Machine-learning estimates, not calculations

We ran estimated r2SCAN+rVV10 on YZn(100) on top of Si2CN4(100) (remark: this method failed a lab check: work of separation) and found that its work of separation is 2.3 J/m².

When P21/m TiS3(001) on Pna21 BiInO3(010) is calculated with estimated r2SCAN+rVV10, the work of separation is 0.4 J/m².

When PrCd(111) on top of RbBr(110) is calculated with estimated r2SCAN+rVV10 (remark: this method failed a lab check: work of separation), the work of separation is 0.5 J/m².

We ran estimated r2SCAN+rVV10 on NbC(100) on top of Ir3Ge7(100) and found that its work of separation is 1.6 J/m².

When trigonal SiO2(10-11) on top of CuGaTe2(110) is calculated with estimated r2SCAN+rVV10, the work of separation is 1.1 J/m².

We ran estimated r2SCAN+rVV10 on ZnO(10-10) on top of Lu2WO6(001) and found that its work of separation is 2.1 J/m².

We ran estimated r2SCAN+rVV10 on TiO2(101) (I4_1/amd) on top of RbSmO2(10-14) and found that its work of separation is 1.1 J/m².

We ran estimated r2SCAN+rVV10 on SrZnO2(001) on top of BaO(100) and found that its work of separation is 1 J/m².